In place of calculations or measurements, all entries below give a machine-learned model's estimate of what the named method would yield. Some random noise has been added.

The surrogate HSE06 hybrid DFT E_bind for neutral pair from neutral constituents (energy released on pairing) for the Cr_i-Al_i associate in wurtzite AlN (P63mc) is 0.4 eV.
We consider the vacancy-F pair (VLa–FO) in rhombohedral LaAlO3, for which the surrogate HSE06 hybrid DFT Eb for neutral defects (positive means attraction) is 4.6 eV.
Modelling Mg on Hf's site next to interstitial S in monoclinic HfO2 (P21/c) with surrogate HSE06 hybrid DFT, one finds that the association energy (neutral pair from neutral constituents, energy released on pairing) is 3.4 eV.
Question: For a Ru interstitial next to substitutional B on the Al site in wurtzite aluminum nitride, what is the binding energy of the complex (neutral pair from neutral constituents, positive if bound) in surrogate HSE06 hybrid DFT? Answer: about 2.47 eV.
Result for a complex of Si incorporated on the Se sublattice and a Cl interstitial (Si_Se–Cl_i) in zinc-blende ZnSe (F-43m), surrogate HSE06 hybrid DFT level, binding energy of the complex (> 0 is attractive) for neutral pair from neutral constituents: 2.89 eV.
Within the surrogate HSE06 hybrid DFT approximation, the pairing energy (energy released on pairing) for neutral defects for the complex formed by a Hf monovacancy and a substitutional Al impurity at the Zr site in ZrHfO4 (Pc, ordered mixed crystal) takes the value -0.1 eV.
The table lists the surrogate HSE06 hybrid DFT pair binding energy (neutral defects, isolated defects minus complex) for F on O's site next to interstitial Co in tetragonal SrTiO3 (I4/mcm) as about 0.1 eV.
Going by surrogate HSE06 hybrid DFT, the association energy for neutral defects (energy cost of separating the pair) for Y substituting for Ga neighboring Br substituting for O in beta-Ga₂O₃ should be 0.2 eV.
For the C_O–Cu_i center in baddeleyite (zirconia), the E_bind for neutral defects (energy released on pairing) expected from surrogate HSE06 hybrid DFT is about 3.7 eV.
For a system consisting of S on Se's site next to interstitial Pt in zinc-blende ZnSe (F-43m), the surrogate HSE06 hybrid DFT binding energy (neutral defects, positive = bound) is about 0.85 eV.
For the chlorine–zinc complex (Cl_i–Zn_Al) in rhombohedral LAO, the binding energy (positive if they attract) (between neutral defects) at the surrogate HSE06 hybrid DFT level of theory is about 0.4 eV.
Here the E_bind (positive = bound) for neutral defects for the iron interstitial paired with the manganese interstitial in GaInO₄Zn (P2/m, an ordered alloy) is given by surrogate HSE06 hybrid DFT as about 1.1 eV.
